{"compound": "non-crystalline Nb0.7Ga0.3O2.2", "method": "ML-r2SCAN+rVV10", "remark": "a learned potential made the glass", "mean coordination of the cations": 5.21}
{"compound": "Ta5Ag5Te6O9", "space_group": "C2/c", "method": "ML-r2SCAN shifted to the HSE06 gap", "direct absorption coefficient at 589 nm [per μm]": 7.5}
{"compound": "Rb3Na6Zr2Pd9Rh", "space_group": "Cmmm", "method": "ML-r²SCAN", "width of the photon-energy range with hyperbolic dispersion [eV]": 0.000}
{"compound": "chalcopyrite silver aluminium telluride", "method": "ML-r2SCAN+rVV10 shifted to the HSE06 gap", "birefringence Δn at 589 nm": 0.031}
{"compound": "SrZn6Ag2", "space_group": "P4/mmm", "method": "ML-r²SCAN", "average interband dielectric loss factor ε″ over the 800–2500 nm band": 42.5}
{"compound": "CuS3O9", "space_group": "P4_12_12", "method": "ML-r2SCAN+U", "bulk-to-shear modulus ratio": 2.09}
{"compound": "SnSe3", "space_group": "P2_1/m", "method": "ML-optB86b-vdW", "electronic density of states at the Fermi level N(E_F) [per eV per atom]": 0.152}
{"compound": "Pt20Al3P6", "space_group": "Fm-3m", "method": "ML-r²SCAN", "vibrational free energy F_vib at T = 200 K [meV atom⁻¹]": 0.9}
{"compound": "Cu2TeSiSe2S2", "space_group": "Fmm2", "method": "ML-r²SCAN", "clamped-ion polarisability [Å³ per formula unit]": 29.8}
{"compound": "Mg3Al6Te3As4Se22S2", "space_group": "P2_1", "method": "ML-r2SCAN shifted to the HSE06 gap", "direct-transition absorption onset at α = 1 × 10⁴ cm⁻¹ [eV]": 2.24}
{"compound": "Ba5MgCuSbAs3", "space_group": "P-1", "system": "vacant Cu site (Vac_Cu)", "method": "ML-HSE06", "remark": "further charges may be stable", "(0/+1) defect level below the bottom of the conduction band [eV]": 0.56}
{"compound": "Sc5GaZn4", "space_group": "P4/mmm", "method": "ML-r²SCAN", "absorptive part of the interband relative permittivity at 1.5 eV": 25.2}
{"compound": "K2Rb2ThTe4", "space_group": "C2/m", "method": "ML-r2SCAN+rVV10", "energy of the next conduction band above the lowest one [eV]": 0.61}
{"compound": "ZrMn3S8", "space_group": "P2_1/m", "method": "ML-r2SCAN shifted to the HSE06 gap", "birefringence Δn at long wavelengths": 0.76}
{"compound": "amorphous Al69Mg26Y5 oxide", "method": "ML-r2SCAN with HSE06's shift", "remark": "a learned potential made the glass; this method failed a lab check", "refractive index (633 nm)": 1.681}
{"compound": "RbSiIO6", "space_group": "P312", "method": "ML-r2SCAN with spin–orbit coupling", "r2SCAN E_g w/ SOC [eV]": 3.57}
{"compound": "Y2CuGe6", "space_group": "Amm2", "method": "ML-r²SCAN", "density [g cm⁻³]": 6.37}
{"compound": "non-crystalline Pb0.5P0.38Ge0.12O1.69", "method": "ML-r2SCAN+rVV10", "remark": "a learned potential made the glass", "mean bond distance [Å]": 2.138}
{"compound": "MgHfVIr", "space_group": "F-43m", "method": "ML-r²SCAN", "v_m [km/s]": 2.95}
{"compound": "LaMg4Ag2", "space_group": "Cmmm", "method": "ML-r²SCAN", "cohesion energy [eV per atom]": 2.51}
{"compound": "ordered Hg2Sb0.5As0.5", "space_group": "P4/mmm", "method": "ML-r2SCAN+rVV10", "absorptive part of the interband relative permittivity at 0.75 eV": 19.6}
{"compound": "Sr16La3BPt4N4O12", "space_group": "Imm2", "method": "ML-r2SCAN+rVV10", "predicted rate of change of the minimum vertical gap with the natural logarithm of volume [eV]": 0.62}
{"compound": "CaFe5P2", "space_group": "Immm", "method": "ML-r²SCAN", "absorptive part of the interband relative permittivity at 1 eV": 33.0}
{"compound": "ThCSr", "space_group": "P4_2/mmc", "method": "ML-r²SCAN", "absorptive part of the interband relative permittivity at 1.5 eV": 10.3}
{"compound": "antiperovskite Y3InC", "method": "ML-r²SCAN", "universal elastic anisotropy index": 0.0201}
{"compound": "BaMg3Be2Cd6F24", "space_group": "R3m", "method": "ML-r²SCAN", "θ_Debye [K]": 367}
{"compound": "GdTaS4", "space_group": "P2/c", "method": "ML-r²SCAN", "specific heat capacity at constant volume c_V (T = 298 K) [kJ/(kg K)]": 0.290}
{"compound": "scandium niobate", "space_group": "P2/c", "method": "ML-r²SCAN", "elastic constant C33 [GPa]": 307}
{"compound": "LiScIn2Cl6", "space_group": "Fm-3m", "method": "ML-HSE06", "predicted E_g^SOC [eV]": 4.11}
{"compound": "Ca2Zn2Pd", "space_group": "C2/m", "method": "ML-r²SCAN", "bulk-to-shear modulus ratio": 2.85}
{"compound": "Ta3TiNb3Zn3Ir3Rh3", "space_group": "P3m1", "method": "ML-r²SCAN", "net magnetization [μ_B/atom]": 0.000}
{"compound": "LiCaMgInTe4", "space_group": "I-4", "method": "ML-HSE06", "predicted E_g^SOC [eV]": 2.41}